{"compound": "SrBAlO6", "space_group": "#160", "method": "ML-HSE06 hybrid DFT", "predicted E_gap [eV]": 5.46}
{"compound": "Ca10(PO4)6S(01-11) surface", "space_group": "#147", "system": "from the bulk band edges", "method": "ML-HSE06 hybrid DFT", "IP [eV]": 5.47}
{"compound": "monolayer BiOI on CoSi2(111)", "method": "ML-r2SCAN+rVV10 with HSE06 band edges", "remark": "this method failed a lab check", "Schottky barrier to the conduction band [eV]": 0.06}
{"compound": "Mg4SnAs4", "space_group": "#147", "method": "ML-r2SCAN+rVV10", "G [GPa]": 24.8}
{"compound": "K3LaSb2O6", "space_group": "P-3m1", "method": "ML-r2SCAN+rVV10", "G [GPa]": 23.2}
{"compound": "cubic KBr(100)/cubic YN(100) interface", "method": "ML-r2SCAN+rVV10 with HSE06 band edges", "valence band offset ΔEv (positive if lower in YN) [eV]": -3.25}
{"compound": "Bi2TiO5", "space_group": "Cmc21", "method": "ML-r2SCAN meta-GGA", "remark": "without LO-TO splitting", "maximum zone-center phonon frequency (no LO-TO splitting) [cm^-1]": 878}
{"compound": "film of a-Al2Ca2O5 on single-layer WSe2", "method": "ML-r2SCAN with hybrid band edges", "remark": "a learned potential made the glass; this method failed a lab check", "conduction band offset ΔEc (positive if lower in WSe2) [eV]": 2.56}
{"compound": "BaIr2B2", "space_group": "#162", "method": "ML-DFT (PBEsol)", "G [GPa]": 61}
{"compound": "Rb3U2PaTaZnO12", "space_group": "#2", "system": "at 300 K", "method": "ML-r2SCAN meta-GGA", "lattice contribution to thermal conductivity in the isotopically pure limit [W/(m·K)]": 2.05}
{"compound": "amorphous SiO2/HfO2 with a mixed-oxide dipole layer (75% In, 25% Mo)", "method": "ML-r2SCAN meta-GGA", "remark": "a learned potential made the glass; this method failed a lab check; the HfO2 is largely crystalline", "ΔVt [V]": -0.157}
{"compound": "NiVTe2(012) surface", "space_group": "#14", "method": "ML-r2SCAN+rVV10", "work function φ [eV]": 4.72}
{"compound": "Sc12Co6Pd(211) surface", "space_group": "#204", "method": "ML-r2SCAN meta-GGA", "work function φ [eV]": 3.29}
{"compound": "Al-Si-Ti-O glass (cation ratio Al:Si:Ti = 66:22:12)", "method": "ML-r2SCAN+rVV10", "remark": "a learned potential made the glass", "tensile modulus [GPa]": 127}
{"compound": "RbYP2O7", "space_group": "#14", "system": "at 300 K", "method": "ML-r2SCAN+U", "lattice contribution to thermal conductivity in the isotopically pure limit [W/(m·K)]": 0.76}
{"compound": "Y2Sr(SO4)2(TeO3)2", "space_group": "P-1", "system": "(010) surface, from the bulk band edges", "method": "ML-HSE06 hybrid DFT", "IP [eV]": 7.97}